# Surrogate-model predictions (not simulated directly)

When CrCo2BS5 (space group No. 2) is calculated with ML-r2SCAN and r2SCAN+rVV10, the ε(0) is 13.3.